Estimates from a network trained on simulations for real and hypothetical materials

## Sr$_{3}$CdS$_{4}$ (#215)
ML-DFT-r2SCAN results
binding energy of the electron polaron: 52 meV

## Ca(OCN)I (Pnma)
ML-DFT-r2SCAN results
binding energy of the electron polaron: 145 meV

## LaZr6N9 (Cmcm)
ML-DFT-r2SCAN results
binding energy of the electron polaron: 70 meV

## Na2SrPbSnTeSe3 (R3m)
ML-r2SCAN+rVV10 and r2SCAN results
binding energy of the electron polaron: 24 meV

## KBiGeS$_{4}$ (#4)
ML-r2SCAN+rVV10 and r2SCAN results
binding energy of the electron polaron: 61 meV

## MoS$_{2}$O$_{9}$ (#14)
ML-r2SCAN+rVV10 and r2SCAN results
binding energy of the electron polaron: 344 meV

## CaBiAlSe$_{4}$ (#63)
ML-DFT-r2SCAN results
binding energy of the electron polaron: 37 meV

## CdInGaSe$_{4}$ (#82)
ML-r2SCAN+rVV10 and r2SCAN results
binding energy of the electron polaron: 11 meV

## Ba$_{2}$Na$_{6}$Pb$_{3}$Au$_{4}$O$_{13}$ (#15)
ML-DFT-r2SCAN results
binding energy of the electron polaron: 95 meV

## BeZnS$_{2}$ (#12)
ML-DFT-r2SCAN results
binding energy of the electron polaron: 49 meV

## Sr2MgMoO6 (C2/m)
ML-DFT-r2SCAN results
binding energy of the electron polaron: 231 meV

## Na$_{3}$AgH$_{6}$ (#62)
ML-DFT-r2SCAN results
binding energy of the electron polaron: 135 meV

## Lu$_{2}$(CN$_{2}$)$_{3}$ (#167)
ML-DFT-r2SCAN results
binding energy of the electron polaron: 216 meV

## YC6N9 (Cmcm)
ML-DFT-r2SCAN results
binding energy of the electron polaron: 146 meV

## Ba2Zn7F18 (P-1)
ML-DFT-r2SCAN results
binding energy of the electron polaron: 177 meV

## BaAg$_{2}$Te$_{2}$ (#164)
ML-r2SCAN+rVV10 and r2SCAN results
binding energy of the electron polaron: 8 meV

## SrAl2Se2S2 (Cccm)
ML-r2SCAN+rVV10 and r2SCAN results
binding energy of the electron polaron: 56 meV

## TaSbO5 (Cc)
ML-DFT-r2SCAN results
binding energy of the electron polaron: 149 meV

## ZnMgS$_{2}$ (#31)
ML-r2SCAN+rVV10 and r2SCAN results
binding energy of the electron polaron: 33 meV

## Rb$_{3}$Na$_{2}$Zn$_{5}$Br$_{6}$Cl$_{9}$ (#8)
ML-r2SCAN+rVV10 and r2SCAN results
binding energy of the electron polaron: 73 meV

## Ca$_{3}$BCNBr$_{2}$ (#62)
ML-DFT-r2SCAN results
binding energy of the electron polaron: 88 meV

## Sb$_{2}$S$_{2}$Se (#166)
ML-r2SCAN+rVV10 and r2SCAN results
binding energy of the electron polaron: 16 meV

## Pr$_{3}$Cd$_{2}$Si$_{2}$Se$_{9}$I$_{3}$ (#82)
ML-DFT-r2SCAN results
binding energy of the electron polaron: 37 meV

## Zr$_{2}$(CN$_{2}$)N$_{2}$ (#164)
ML-DFT-r2SCAN results
binding energy of the electron polaron: 126 meV